compound & space group & functional & remark & result \\
\hline
trigonal Se(10-10)/cubic ZnSe(110) heterojunction & - & ML-r2SCAN+rVV10 with HSE06 band edges & - & valence offset (film less substrate) 0.48 eV \\
amorphous Si36Ge23Te37Se4 & - & ML-HSE06 & a learned potential made the glass & predicted gap without tail states 1.54 eV \\
tetragonal Ba2InRuO6 & I4/m, No. 87 & ML-r2SCAN+U & without LO-TO splitting & highest zone-center phonon frequency 761 cm⁻¹ \\
crystalline Zr in contact with amorphous HfSiO4 & - & ML-r²SCAN & a learned potential made the glass & unrelaxed work of separation 3.08 J/m² \\